RaSr3Mn4O12 (P-6m2) | ML-r2SCAN+U and HSE06 | largest longitudinal d: 1.0 pC/N